1. CsAg2AuS2 (space group C2/m), interstitial Au, in the growth that favours it most: ML-r2SCAN with HSE06 band edges (remark: further charges may be stable) defect formation energy E^f for a mid-gap Fermi level 1.4 eV